# Properties predicted by machine learning for known or invented materials

Q: What does ML-r²SCAN give for the (011) surface plane of triclinic PbZr15O32 [P1, #1]?
A: The estimated surface bandgap E_g is 2.32 eV.

Q: What does ML-r²SCAN+U give for the (111) surface plane of cubic Ni2PtO4 [Fd-3m, #227]?
A: The estimated surface bandgap E_g is 0.32 eV.

Q: What does ML-r²SCAN give for the (010) surface of Li2NiCr2S6 [C2/m]?
A: The estimated surface bandgap E_g is 0.30 eV.

Q: What does ML-r²SCAN+rVV10 give for the (010) surface plane of monoclinic AsOF [Cc, #9]?
A: The estimated surface bandgap E_g is 4.59 eV.

Task: estimate the ML-r²SCAN+U result for the (121) surface of SmFeO3 [Pnma] (remark: 4f levels left out).
Answer: estimated surface bandgap E_g 2.32 eV

Q: What does ML-r²SCAN give for the (001) surface plane of tetragonal Sr3Al2O6 [I4/mmm, #139]?
A: The estimated surface bandgap E_g is 2.59 eV.

Q: What does ML-r²SCAN give for the (310) surface plane of cubic Lu2Pd3S6 [Im-3m, #229]?
A: The estimated surface bandgap E_g is 0.26 eV.

Q: What does ML-r²SCAN give for the (101) surface plane of tetragonal LuPO4 [I4_1/amd, #141]?
A: The estimated surface bandgap E_g is 4.86 eV.

Q: What does ML-r²SCAN+rVV10 give for the (001) surface plane of orthorhombic CsAgF2 [Cmcm, #63]?
A: The estimated surface bandgap E_g is 2.21 eV.

Task: estimate the ML-r²SCAN result for the (110) surface of CuVS2 [I-42d].
Answer: estimated surface bandgap E_g 0.34 eV

Task: estimate the ML-r²SCAN result for the (10-11) surface of Li3P [P63/mmc].
Answer: estimated surface bandgap E_g 1.12 eV

Task: estimate the ML-r²SCAN result for the (100) surface plane of tetragonal SrPbS4 [P4/nbm, #125].
Answer: estimated surface bandgap E_g 1.18 eV

Task: estimate the ML-r²SCAN+rVV10 result for the (110) surface plane of tetragonal Al2TeSe4 [I4/m, #87].
Answer: estimated surface bandgap E_g 1.79 eV

Task: estimate the ML-r²SCAN result for the (010) surface of SrScPO [Pmc21].
Answer: estimated surface bandgap E_g 1.39 eV

Q: What does ML-r²SCAN+rVV10 give for the (10-1) surface plane of monoclinic Bi3YSe6 [P2_1/m, #11]?
A: The estimated surface bandgap E_g is 1.00 eV.

Task: estimate the ML-r²SCAN result for the (011) surface plane of orthorhombic Li3AuTe2 [Ibam, #72].
Answer: estimated surface bandgap E_g 1.87 eV

Task: estimate the ML-r²SCAN+rVV10 result for the (120) surface plane of tetragonal AlCu2TcSeBr7 [P-4, #81].
Answer: estimated surface bandgap E_g 0.61 eV

Task: estimate the ML-r²SCAN+U result for the (001) surface plane of triclinic Hf2VNiO7 [P-1, #2].
Answer: estimated surface bandgap E_g 1.15 eV

Task: estimate the ML-r²SCAN result for the (113) surface plane of tetragonal SrEuF4 [P4/mmm, #123].
Answer: estimated surface bandgap E_g 1.12 eV

Q: What does ML-r²SCAN give for the (001) surface plane of triclinic Mg4TiN4 [P-1, #2]?
A: The estimated surface bandgap E_g is 1.43 eV.

Task: estimate the ML-r²SCAN result for the (102) surface of Ba2OSe [I-42d].
Answer: estimated surface bandgap E_g 1.87 eV

Task: estimate the ML-r²SCAN result for the (11-20) surface plane of hexagonal Li8SiO6 [P6_3cm, #185].
Answer: estimated surface bandgap E_g 3.35 eV

Task: estimate the ML-r²SCAN result for the (21-31) surface plane of rhombohedral PrAlO3 [R-3, #148] (remark: 4f levels left out).
Answer: estimated surface bandgap E_g 3.95 eV

Task: estimate the ML-r²SCAN result for the (0001) surface of RbAg2LaV2O8 [P-3m1].
Answer: estimated surface bandgap E_g 3.02 eV

Q: What does ML-r²SCAN+U give for the (12-1) surface plane of monoclinic Ca2TiVO6 [P2_1/m, #11]?
A: The estimated surface bandgap E_g is 0.64 eV.

Task: estimate the ML-r²SCAN result for the (010) surface plane of monoclinic PtAu2O5 [P2_1/m, #11].
Answer: estimated surface bandgap E_g 0.10 eV

Q: What does ML-r²SCAN+rVV10 give for the (001) surface plane of orthorhombic BiTeBr [Pnma, #62]?
A: The estimated surface bandgap E_g is 1.49 eV.

Task: estimate the ML-r²SCAN+rVV10 result for the (010) surface plane of orthorhombic KHgAsS3 [Cmce, #64].
Answer: estimated surface bandgap E_g 1.87 eV

Task: estimate the ML-r²SCAN result for the (10-10) surface plane of hexagonal Na3Ca3BP4 [P6_3mc, #186].
Answer: estimated surface bandgap E_g 1.11 eV

Task: estimate the ML-r²SCAN+rVV10 result for the (100) surface plane of monoclinic Nd7Se6Cl9 [P2/c, #13] (remark: 4f levels left out).
Answer: estimated surface bandgap E_g 1.95 eV

Task: estimate the ML-r²SCAN+rVV10 result for the (111) surface plane of cubic Tl2ReCl6 [Fm-3m, #225].
Answer: estimated surface bandgap E_g 1.63 eV

Task: estimate the ML-r²SCAN+rVV10 result for the (10-17) surface plane of rhombohedral TlBr3 [R-3, #148].
Answer: estimated surface bandgap E_g 1.42 eV